## ScGeF7 (Imma)
ML-r2SCAN+rVV10 results
κL (avg., isotopically pure, 300 K, r2SCAN-BTE): 2.4 W m⁻¹ K⁻¹

## RbCo2Se3 (Cmcm, orthorhombic), at T = 300 K
ML-DFT-r2SCAN results
lattice thermal conductivity κ_pure of isotopically pure material: 0.8 W m⁻¹ K⁻¹

## In2TeS (C2/c, monoclinic), at T = 300 K
ML-r2SCAN+rVV10 results
lattice thermal conductivity κ_pure of isotopically pure material: 1.5 W m⁻¹ K⁻¹

## CaYAuS3 (Cmcm, orthorhombic), at T = 300 K
ML-DFT-r2SCAN results
lattice thermal conductivity κ_pure of isotopically pure material: 1.1 W m⁻¹ K⁻¹

## RbLi5BiTe3As (P-1)
ML-r2SCAN+rVV10 results
κL (avg., isotopically pure, 300 K, r2SCAN-BTE): 0.9 W m⁻¹ K⁻¹

## Cs2ZnIr2F12 (P1, triclinic), at T = 300 K
ML-DFT-r2SCAN results
lattice thermal conductivity κ_pure of isotopically pure material: 0.8 W m⁻¹ K⁻¹

## TmBi2O4I (P4/mmm, tetragonal), at T = 300 K
ML-DFT-r2SCAN results
lattice thermal conductivity κ_pure of isotopically pure material: 6 W m⁻¹ K⁻¹

## BaInSiH (P3m1, trigonal), at T = 300 K
ML-DFT-r2SCAN results
lattice thermal conductivity κ_pure of isotopically pure material: 7 W m⁻¹ K⁻¹

## GaInSe3 (Cc), at 300 K
ML-DFT-r2SCAN results
lattice thermal conductivity κ_pure of isotopically pure material: 3.0 W m⁻¹ K⁻¹

## Al2CS (I-42d)
ML-r2SCAN+rVV10 results
κL (avg., isotopically pure, 300 K, r2SCAN-BTE): 63 W m⁻¹ K⁻¹

## RbNaAgBi (P21/m, monoclinic)
ML-DFT-r2SCAN results
κL (avg., isotopically pure, 300 K, r2SCAN-BTE): 0.7 W m⁻¹ K⁻¹

## Ni2CaMoO6 (P21/c)
ML-DFT-r2SCAN results
κL (avg., isotopically pure, 300 K, r2SCAN-BTE): 4 W m⁻¹ K⁻¹

## YBr3 (P41), at 300 K
ML-r2SCAN+rVV10 results
lattice thermal conductivity κ_pure of isotopically pure material: 0.6 W m⁻¹ K⁻¹

## Hf2NiPdGe2 (P-4m2), at 300 K
ML-DFT-r2SCAN results
lattice thermal conductivity κ_pure of isotopically pure material: 14 W m⁻¹ K⁻¹

## BiPaO4 (I41/amd)
ML-DFT-r2SCAN results
κL (avg., isotopically pure, 300 K, r2SCAN-BTE): 3 W m⁻¹ K⁻¹

## germanium dichloride (P63/mmc, hexagonal), temperature: 300
ML-r2SCAN+rVV10 results
κL (avg., isotopically pure, 300 K, r2SCAN-BTE): 1.5 W m⁻¹ K⁻¹